Estimates, from a fitted model

For each compound: ML-estimated Debye characteristic temperature [K]; ML-estimated highest optical mode frequency [THz]; ML-estimated ΔH_f [eV per atom]; ML-estimated room-temperature thermal conductivity [W/(cm K)]
TiAlPt2: 240, 8.64, -0.91, 0.101
Fe2CS: 440, 23.9, -0.19, 0.078
SrP2Rh: 320, 12.4, -0.97, 0.105
In4Ni [Im-3m]: 210, 6.17, -0.14, 0.307
Hf2.64Ni2Sn0.36: 290, 7.40, -0.56, 0.113
EuEr2: 140, 3.63, -0.05, 0.0484
DyS4As2: 240, 11.4, -0.90, 0.0118
Na3Ta2IrO6: 370, 22.4, -2.35, 0.0252
PPtS: 330, 15.7, -0.59, 0.085
MoRh2: 460, 7.21, -0.21, 0.366
Ca3C: 260, 11.5, -0.16, 0.241
SnZn3N: 240, 11.2, 0.05, 0.118
Ho2Mn4Al3C3: 440, 18.2, -0.42, 0.068
KAu4P6: 220, 14.1, -0.26, 0.0171
KNbS4Tl2 [Ama2]: 150, 12.6, -0.91, 0.0060
K0.9025Rb0.0475Ni1.86Se2: 200, 7.93, -0.63, 0.0257